Crystal, Symmetry, Functional, Ionic part of the relative permittivity
Ca2NdNbN4, Pmn21, ML-DFT-r2SCAN, 7.5
AlH6Li3, "P21/c, no. 14", ML-DFT-r2SCAN, 7.4